A fitted model's guesses for known or invented materials.

Zr11Ta4As3C8 (P63/mmc) by ML-r²SCAN => daylight through a 10 nm film 26.1 %
BaEuCd<sub>2</sub>Ge<sub>2</sub> (barium europium cadmium germanide) (#164) by ML-r²SCAN => daylight through a 10 nm film 25.3 %
AlAsC<sub>3</sub>Sc<sub>4</sub>Sn<sub>2</sub>Ti<sub>6</sub> (#187) by ML-r²SCAN => daylight through a 10 nm film 28.2 %
intermetallic CaRhGaAl<sub>5</sub> (#99) by ML-r²SCAN => daylight through a 10 nm film 18.7 %
C<sub>2</sub>CsSTi<sub>4</sub> (#187) by ML-r²SCAN => daylight through a 10 nm film 36.7 %
GeSiTi<sub>2</sub> (#38) by ML-r²SCAN => daylight through a 10 nm film 27.0 %
CuO<sub>3</sub> (copper oxide) (#182) by ML-r²SCAN => daylight through a 10 nm film 41.3 %
intermetallic ScNiIn (#189) by ML-r²SCAN => daylight through a 10 nm film 20.0 %
FeNbIn2 (Pmmn) by ML-r²SCAN => daylight through a 10 nm film 19.7 %
intermetallic Lu<sub>2</sub>Au<sub>2</sub>In (#136) by ML-r²SCAN => daylight through a 10 nm film 26.5 %
intermetallic V<sub>3</sub>RhMn<sub>2</sub> (#132) by ML-r²SCAN => daylight through a 10 nm film 20.9 %
LaTiAl2 (Cmcm) by ML-r²SCAN => daylight through a 10 nm film 21.4 %
intermetallic KGa<sub>3</sub>Pd<sub>2</sub> (#12) by ML-r²SCAN => daylight through a 10 nm film 33.2 %
YTc<sub>3</sub>B<sub>2</sub> (yttrium technetium boride) (#191) by ML-r²SCAN => daylight through a 10 nm film 28.9 %
Ca4SI4 (C2/m) by ML-r2SCAN+rVV10 => daylight through a 10 nm film 89 %
intermetallic SrLaIn (#194) by ML-r²SCAN => daylight through a 10 nm film 26.7 %
intermetallic Ba<sub>2</sub>Au<sub>7</sub>In<sub>2</sub> (#12) by ML-r²SCAN => daylight through a 10 nm film 36.1 %
intermetallic HfNiPt<sub>6</sub> (#123) by ML-r²SCAN => daylight through a 10 nm film 14.9 %
In2Ag4Bi18Pd9Pt3 (P-62m) by ML-r2SCAN+rVV10 => daylight through a 10 nm film 21.1 %
Ba<sub>2</sub>Ni<sub>3</sub>AgSi<sub>4</sub> (barium nickel silver silicide) (#115) by ML-r²SCAN => daylight through a 10 nm film 40.8 %
intermetallic Nb<sub>5</sub>CrIr<sub>4</sub> (#123) by ML-r²SCAN => daylight through a 10 nm film 13.1 %
BCNi<sub>6</sub>Zn<sub>2</sub> (#123) by ML-r²SCAN => daylight through a 10 nm film 32.7 %
FeGe<sub>4</sub>In<sub>2</sub>Mg (#123) by ML-r²SCAN => daylight through a 10 nm film 12.4 %
Mn<sub>2</sub>NaSiTe<sub>7</sub>Y<sub>4</sub> (#139) by ML-r²SCAN => daylight through a 10 nm film 54.7 %